Within ML-r2SCAN+rVV10 with HSE06 band edges, the cubic TaN(100)/WSe2(0001) interface (remark: this method failed a lab check) is found to have an electron barrier height of 0.32 eV.